Estimates for ideal, clean interfaces

P4/nmm TaMoN(001) on Fm-3m NaCl(100) by estimated r2SCAN+rVV10 (remark: this method failed a lab check: work of separation) => ideal work of separation (W_sep) 0.46 J/m²
Im-3m Na(100) on P6222 TaGe2(0001) by estimated r2SCAN+rVV10 => ideal work of separation (W_sep) 1.12 J/m²
interface between Mo (110) and LaB6 (111) by estimated r2SCAN+rVV10 (remark: this method has passed no lab check, and failed one on pairs that react) => separation work 3.34 J/m²
hexagonal Zr (0001) grown on hexagonal AgCoO2 (10-10) by estimated r2SCAN+rVV10 (remark: this method failed a lab check: work of separation) => ideal work of separation (W_sep) 4.05 J/m²
rhombohedral RbDyS2 (0001) grown on orthorhombic Ag2BaSnS4 (010) by estimated r2SCAN+rVV10 => ideal work of separation (W_sep) 0.35 J/m²
cubic CdS (110) grown on rock-salt LiI (100) by estimated r2SCAN+rVV10 => ideal work of separation (W_sep) 0.29 J/m²
half-Heusler TmNiSb (110) grown on tetragonal Sm2O2Te (103) by estimated r2SCAN+rVV10 => ideal work of separation (W_sep) 1.4 J/m²
cubic NaCl (100) grown on α-NdB3O6 (10-1) by estimated r2SCAN+rVV10 => ideal work of separation (W_sep) 0.44 J/m²
cubic RbBr (110) grown on tetragonal MgSiAs2 (110) by estimated r2SCAN+rVV10 => ideal work of separation (W_sep) 0.34 J/m²
orthorhombic FeAl3Si2 (100) grown on cubic TaC (100) by estimated r2SCAN+rVV10 => ideal work of separation (W_sep) 1.77 J/m²
P63/mmc Ru(10-10) on Pm-3m K3AuO(110) by estimated r2SCAN+rVV10 (remark: this method failed a lab check: work of separation) => ideal work of separation (W_sep) 1.85 J/m²
Sn(100) on NaTaO3(010) (orthorhombic perovskite structure) by estimated r2SCAN+rVV10 (remark: this method failed a lab check: a work of adhesion's change between two substrates) => separation work 0.48 J/m²
interface between Sn (100) and KBr (001) by estimated r2SCAN+rVV10 (remark: this method failed a lab check: a work of adhesion's change between two substrates) => separation work 0.31 J/m²
rhombohedral LaCuO3 (10-14) grown on orthorhombic ScGe2 (021) by estimated r2SCAN+rVV10 => ideal work of separation (W_sep) 2.89 J/m²
P63/mmc Pt2B(0001) on P63/mmc Tl(10-11) by estimated r2SCAN+rVV10 => ideal work of separation (W_sep) 2.4 J/m²
Cmcm ZrGe2(010) on I4/mmm NbGa3(101) by estimated r2SCAN+rVV10 => ideal work of separation (W_sep) 2.78 J/m²